A fitted model's guesses for known or invented materials:

ML-DD-RSH-CAM run on monoclinic tin(IV) selenite [P21/c], N atom occupying an O lattice site (remark: further charges may be stable) finished: transition level above valence band (+1/0) = 2.65 eV